Formula & Symmetry & Method & Remark & Highest-frequency Γ mode without LO–TO splitting [cm⁻¹] \\
\hline
HfTeO4 & P21/c & ML-DFT-r2SCAN & without LO-TO splitting & 801 \\